ML estimates (not simulated directly).

ML-r2SCAN run on SrRhAu11 (C2/m) finished: shear modulus = 25.4 GPa
ML-HSE06 run on Zn9H11Cl3P6Os (No. 11) finished: estimated E_gap = 3.16 eV
ML-r2SCAN+rVV10 run on bilayer PC4O4F(H2O)2 (remark: this method failed a lab check) finished: separation energy per unit area = 0.277 J m⁻²
ML-r2SCAN run on CaPb2Sn2Sb2(0001) surface (No. 166) finished: work function φ = 3.61 eV